Estimates from a network trained on simulations for real and hypothetical materials

Compound; Theory; Remark; Work of interfacial separation [J/m^2]
CuAl(11-2) (C2/m) deposited on RbSmO2(0001) (R-3m); ML-r2SCAN+rVV10; this method failed a lab check; 0.37
F-43m CdTe(110) on P63/mmc MoTe2(0001), fit 2; ML-r2SCAN+rVV10; this method failed a lab check; 0.21
W(100) (Im-3m) deposited on Sb2Te3(0001) (R-3m); ML-r2SCAN+rVV10; this method failed a lab check; 2.76
SrSe(100) (Fm-3m) deposited on WC(10-10) (P-6m2); ML-r2SCAN+rVV10; this method failed a lab check; 0.80